These notes report only estimates from a machine-learned model of what the named methods would give, not calculations or measurements. Some random noise has been added.

Within surrogate r2SCAN, the segregation energy per dopant atom for a single F interstitial at the plane of contact between LaZn4 and Si(001) (remark: an idealized interface) comes to -2.52 eV.
Next is a single N atom replacing O next to the Zn_La substitutional defect in hexagonal La2O3, where surrogate HSE06 puts the neutral-pair binding energy (positive when the pair is more stable than its separate neutral parts) at about 0.84 eV.
The surrogate HSE06 prediction for the neutral-pair binding energy (positive when the pair is more stable than its separate neutral parts) of the first-neighbour pair formed by the Si_O substitutional defect and Nb substituting for Ga in β-Ga2O3 is about 1.10 eV.
In this work, the segregation energy (final minus initial energy as the dopant leaves the semiconductor interior for the best interface site) for C on the Ge sublattice at the interface that Ge(111) forms with Bi (remark: an idealized interface) at the surrogate r2SCAN level is -0.3 eV.
With exchange and correlation described by surrogate r2SCAN, the interface segregation energy (referenced to the dopant inside the semiconductor, negative if the best interface site attracts it) for an extra Fe atom between lattice sites located at the Ge(110)/Sc boundary (remark: an idealized interface) is about -3.1 eV.
For the InAl3V complex in germanium, the surrogate HSE06 total complex binding energy (summed formation energies of the neutral constituents minus that of the neutral cluster) is about 2.74 eV.
For zinc-blende GaSb containing one S atom in an interstitial position and an extra Ta atom between lattice sites as nearest neighbours (remark: all defects neutral), surrogate HSE06 gives the defect-pair binding energy as about 0.5 eV.
We consider interstitial Mn placed at the AuSn-on-Si(110) interface (remark: an idealized interface), for which the surrogate r2SCAN energy of segregation (dopant at the optimal interface site minus dopant in the semiconductor) is about -1.5 eV.
The work of separation after relaxation that surrogate r2SCAN assigns to Cr(110) bonded to Zr-ended orthorhombic perovskite-type SrZrO3(101) with H at 4.5 atoms per nm² in between (remark: not checked against measurements) is 1.2 J/m2.
The neutral-state binding energy that surrogate HSE06 assigns to the Mo_i defect and one H atom in place of a host Ge atom on neighbouring sites in Ge is about 2.5 eV.
Using surrogate r2SCAN+rVV10, we find that the relaxed separation energy per unit area for Cr(110) bonded to anti-CdI2-type Ta2C(01-12) with H at 7.4 atoms per nm² in between (remark: this method has passed no lab check, and failed one on pairs that react) is about 2.9 J/m².
Using surrogate HSE06, we find that the neutral-state binding energy for interstitial Pt and Y occupying one Cu site on neighbouring sites in Cu2O is 1.2 eV.
For the Sb(0001)/W2B(101) (CuAl2 structure) stack with O at 3.0 atoms per nm² between the layers (remark: this method has passed no lab check, and failed one on pairs that react), surrogate r2SCAN+rVV10 gives the work of separation after relaxation as 1.3 J/m2.
The surrogate HSE06 data give the neutral complex binding energy for an extra C atom between lattice sites adjacent to Te substituting for S in WS2 (P63/mmc) as about -0.1 eV.
For a layer of Ir(111) on a substrate of YF3(111) (β-YF3 structure) with 4.2 atoms/nm² of F sandwiched between them (remark: this method failed a lab check: a work of adhesion's change between two substrates), we find the surrogate r2SCAN+rVV10 work of adhesion (energy per area to part the interface into relaxed surfaces, leaving the impurity where the energy is lower) to be 0.94 J/m².
